Properties predicted by machine learning for real and hypothetical materials (not simulated directly).

Within ML-r2SCAN, Hf2Ti3Ga10Ir15 intermetallic (P4/mmm, #123) is found to have an estimated energy gap of 0.00 eV. Within ML-r2SCAN+U, Cr8Hf7ZrF48 (chromium hafnium zirconium fluoride) (I4/mmm, #139) (remark: without LO-TO splitting) is found to have a maximum zone-center phonon frequency (no LO-TO splitting) of 692 cm-1. The (221) surface of ZnNi3 (Pm-3m) was studied in ML-r2SCAN+rVV10, where its vacuum work function equals 4.63 eV. A B-for-Mg substitution in CaMg(CO3)2 (R-3, #148) was studied in ML-HSE06 (remark: further charges may be stable), where its acceptor level (0/-) above Ev equals 5.68 eV. Within ML-r2SCAN+rVV10 with HSE06 band edges, monoclinic Al2O3(100) on top of hexagonal Mg3BN3(10-10) is found to have a VBM of Al2O3 relative to Mg3BN3 of -2.72 eV. Fe3Si on a Si(111) substrate, with Al segregation was studied in ML-r2SCAN with HSE06 band edges (remark: this method failed a lab check), where its electron injection barrier equals 0.47 eV. The (10-11) face of NaAu6Ge9 (sodium gold germanide) (P3m1, #156) was studied in ML-r2SCAN, where its surface energy σ equals 0.58 J m⁻². AuSr on amorphous SiO2 was studied in ML-r2SCAN (remark: a learned potential made the glass), where its unrelaxed Wad equals 1.84 J m⁻². Te89Al11 glass was studied in ML-r2SCAN+rVV10 (remark: a learned potential made the glass), where its ΔE_form equals 0.00 eV per atom. O vacancy in Ra4ThGeO8 (C2/m) was studied in an ML model of the study of a defect (r2SCAN, against HSE06's band edges) (remark: further charges may be stable), where its defect formation energy at mid-gap under the most favorable growth conditions equals 0.54 eV. Na6CuF8 (sodium copper fluoride) (P6_3mc, #186) was studied in ML-r2SCAN, where its hole eff. mass equals 36 m0. A neutral vacancy on the W sublattice in Ga7WSi8O28 (P1, #1) (in the tungsten-rich limit) was studied in ML-r2SCAN, where its E_f equals 1.87 eV. Within ML-r2SCAN+rVV10 with HSE06 band edges, cubic TlBr(110) on top of cubic Ge(110), lattice match 3 is found to have a VBM of TlBr relative to Ge of -1.99 eV. Within ML-r2SCAN, Pt4GaSn2 intermetallic (P1, #1) is found to have a ΔHf of -0.50 eV per atom. A P-for-Te substitution in Rb2Te3 (rubidium telluride) (Pnma, #62) was studied in ML-DD-RSH-CAM (remark: further charges may be stable), where its acceptor level (0/-) above Ev equals 1.17 eV. MgCrCu2S6O18 (P21) was studied in ML-r2SCANh, where its high-frequency relative permittivity equals 2.99.